Estimated by a model fitted to DFT

surrogate r2SCAN+rVV10 run on film of titanium diselenide (0001) (P-3m1) on niobium arsenide (101) (I4₁md) finished: interfacial work of separation = 0.76 J m⁻²
surrogate r2SCAN+rVV10 run on film of barium hexafluorogermanate (01-12) (R-3m) on tellurium dioxide (100) (P4₁2₁2) finished: interfacial work of separation = 0.46 J m⁻²
surrogate r2SCAN+rVV10 run on film of tungsten carbide (11-20) (P-6m2) on copper gallium diselenide (103) (I-42d) (remark: this method failed a lab check: work of separation) finished: interfacial work of separation = 2.44 J m⁻²
surrogate r2SCAN+rVV10 run on film of CoPt (001) (P4/mmm) on potassium bromate (11-20) (R3m) (remark: this method failed a lab check: work of separation) finished: interfacial work of separation = 3.63 J m⁻²